Q: What does ML-r²SCAN with HSE06 band edges give for a calcium interstitial (Ca_{i}) in CuCa5O6 (No. 12) (remark: further charges may be stable)?
A: The transition level above valence band (+1/0) is 2.75 eV.

Q: What does ML-r²SCAN give for amorphous Nb76Si24 oxide (remark: a learned potential made the glass)?
A: The static dielectric constant is 15.9.